* cubic NaBr(100)/cubic Be$_{2}$C(111) junction: ML-r²SCAN+rVV10 with HSE06 band edges valence offset (film less substrate) -3.41 eV
* F-43m ScPdSb(110) on R-3 MgPdF6(01-12): ML-r²SCAN+rVV10 with HSE06 band edges valence offset (film less substrate) 3.66 eV
* R-3m CdCl2(0001) on Cmcm Gd3NbO7(100): ML-r²SCAN+rVV10 with HSE06 band edges (remark: 4f levels left out) valence offset (film less substrate) -3.02 eV
* P-3m1 CaZn2P2(10-11) on R-3m NaErS2(10-14): ML-r²SCAN+rVV10 with HSE06 band edges (remark: 4f levels left out) valence offset (film less substrate) 1.89 eV
* trigonal MgCl$_{2}$(0001)/cubic CdS(110) junction: ML-r²SCAN+rVV10 with HSE06 band edges valence offset (film less substrate) -2.46 eV
* tetragonal Zr$_{3}$GeO$_{8}$(101)/orthorhombic MoO$_{3}$(100) junction: ML-r²SCAN+rVV10 with HSE06 band edges valence offset (film less substrate) 1.97 eV
* cubic KBr(110)/cubic BeSe(110) junction: ML-r²SCAN+rVV10 with HSE06 band edges valence offset (film less substrate) -1.64 eV
* cubic LiF(100)/tetragonal Ba$_{2}$ZrS$_{4}$(001) junction: ML-r²SCAN+rVV10 with HSE06 band edges valence offset (film less substrate) -4.69 eV
* cubic KMgF$_{3}$(110)/tetragonal CdF$_{2}$(110) junction: ML-r²SCAN+rVV10 with HSE06 band edges valence offset (film less substrate) -0.71 eV
* Pmc21 ScAlN2(100) [wurtzite (11-20)] on R-3m Sr3V2O8(0001): ML-r²SCAN+rVV10 with HSE06 band edges valence offset (film less substrate) 3.23 eV
* tetragonal CdSiAs$_{2}$(101)/cubic LiAlSi(110) junction: ML-r²SCAN+rVV10 with HSE06 band edges valence offset (film less substrate) -0.55 eV
* orthorhombic Sr$_{3}$P$_{4}$(010)/tetragonal GeO$_{2}$(100) junction: ML-r²SCAN+rVV10 with HSE06 band edges valence offset (film less substrate) 3.57 eV